crystal & symmetry & method & B/G \\
\hline
Y₄Rh₂Cu & R3̄m & ML-r2SCAN & 3.0 \\
ScCr₃In₂N₅ & Pmn2₁ & ML-r2SCAN & 1.9 \\